Neither calculated nor measured, every value below is a machine-learned model's estimate of what the named method would find. Some random noise has been added.

According to ML-predicted r2SCAN, the interface segregation energy (referenced to the dopant inside the semiconductor, negative if the best interface site attracts it) for Zr at an interstitial site where Li meets Ge(110) (remark: an idealized interface) equals -2.25 eV.
[ML-predicted r2SCAN] The segregation energy (negative when the best interface site is more stable than a site inside the semiconductor) for the Sc_i defect located at the Si(001)/Ga (α-gallium) boundary (remark: an idealized interface) is about -2.7 eV.
With the ML-predicted r2SCAN functional, the segregation energy (energy change on moving the dopant from inside the semiconductor to its most stable interface site) for Te at a site normally held by Ge at the boundary between Ge(001) and a film of Re (remark: an idealized interface) works out to -1.9 eV.
ML-predicted r2SCAN | the C interstitial at the SiGe(001) face beneath a layer of Sc5Si3 (remark: an idealized interface) | segregation energy (best interface site versus semiconductor bulk, negative values favour pile-up) | about -3.2 eV
In this work, the segregation energy (energy change on moving the dopant from inside the semiconductor to its most stable interface site) for an interface between PdSn (relaxed from COD 9008938) and Si(111) containing one Hf atom in an interstitial position (remark: an idealized interface) at the ML-predicted r2SCAN level is -3.7 eV.
In ML-predicted r2SCAN, the interfacial dopant segregation energy associated with Al at a site normally held by Si at an interface site in the IrSi/Si(110) stack (remark: an idealized interface) is -1.2 eV.
The segregation energy for the Co_i defect at the interface that Si(001) forms with Zn (hcp) (remark: an idealized interface), according to ML-predicted r2SCAN, is about -1.3 eV.
When an interstitial Nb atom at the Ti2Pd3/SiGe(001) interface (remark: an idealized interface) is treated with ML-predicted r2SCAN, the interface segregation energy (referenced to the dopant inside the semiconductor, negative if the best interface site attracts it) is -1.78 eV.
In the ML-predicted r2SCAN description of P occupying one Si site at the plane of contact between amorphous Sc2O3 and Si3Ge(001) (remark: an idealized interface; a learned potential made the glass), the segregation energy is -0.79 eV.
Next is Se occupying one Si site at the interface between amorphous B0.9Hf0.1O1.55 and Si(001) (remark: an idealized interface; a learned potential made the glass), where ML-predicted r2SCAN puts the interfacial segregation energy at about -0.46 eV.
Within the ML-predicted r2SCAN approximation, the interfacial segregation energy for one Ni atom in an interstitial position at the buried interface of Mo-covered Si(110) (remark: an idealized interface) takes the value about -1.2 eV.
Based on ML-predicted r2SCAN, the energy of segregation (dopant at the optimal interface site minus dopant in the semiconductor) for an interstitial N atom at the junction of Cd and Si(111) (remark: an idealized interface) is estimated at about -1.4 eV.
